Estimated by a model fitted to DFT

Nb₅Si₃(100) (I4/mcm)/Re(0001) (P6₃/mmc) interface
functional: surrogate r2SCAN+rVV10
work of separation: 4.5 J/m²

LaRh(010) (Cmcm)/SrCaGe(001) (Pnma) interface
functional: surrogate r2SCAN+rVV10
remark: this method failed a lab check: work of separation
work of separation: 1.13 J/m²

Sr(10-11) (P6₃/mmc)/Ti₅Se₄(110) (I4/m) interface
functional: surrogate r2SCAN+rVV10
work of separation: 1.1 J/m²

Ba(110)–V-terminated V₃Si(001) interface
functional: surrogate r2SCAN+rVV10
remark: this method has passed no lab check, and failed one on pairs that react
work of separation: 1.81 J/m²

P63/mmc Os(0001) on P-3m1 Mg3Sb2(0001)
functional: surrogate r2SCAN+rVV10
remark: this method failed a lab check: work of separation
work of separation: 1.8 J/m²

MnIr(101) (P4/mmm)/La(110) (Fm-3m) interface
functional: surrogate r2SCAN+rVV10
work of separation: 2.94 J/m²

Li(110)–BaF₂(110) interface
functional: surrogate r2SCAN+rVV10
remark: this method failed a lab check: a work of adhesion's change between two substrates
work of separation: 0.62 J/m²

Os(0001)–Sn-terminated Zr₂SnC(0001) interface
functional: surrogate r2SCAN+rVV10
remark: this method has passed no lab check, and failed one on pairs that react
work of separation: 3.82 J/m²

K(111) (Im-3m)/YIr₂(100) (Fd-3m) interface
functional: surrogate r2SCAN+rVV10
work of separation: 1.41 J/m²

Fm-3m Co2MnSi(111) on I4/mmm ZrH2(101)
functional: surrogate r2SCAN+rVV10
work of separation: 3.14 J/m²

Ir(001)–N-terminated Ta₂N(−12−11) interface
functional: surrogate r2SCAN+rVV10
remark: this method has passed no lab check, and failed one on pairs that react
work of separation: 5.09 J/m²

Fm-3m Cu(111) on Fm-3m Ir(111)
functional: surrogate r2SCAN+rVV10
work of separation: 4.25 J/m²

Pd₃Sn(110) (Pm-3m)/TlBiTe₂(10-14) (R-3m) interface
functional: surrogate r2SCAN+rVV10
remark: this method failed a lab check: work of separation
work of separation: 1.79 J/m²

NdHg(110) (Pm-3m)/Ag₂F(10-10) (P-3m1) interface
functional: surrogate r2SCAN+rVV10
work of separation: 2.64 J/m²

Pnma Co2Si(100) on I4mm BaSrTi2O6(100) [perovskite (110)]
functional: surrogate r2SCAN+rVV10
remark: this method failed a lab check: work of separation
work of separation: 1.48 J/m²

Hf(0001)–W-terminated W₂B(001) interface
functional: surrogate r2SCAN+rVV10
remark: this method has passed no lab check, and failed one on pairs that react
work of separation: 5.18 J/m²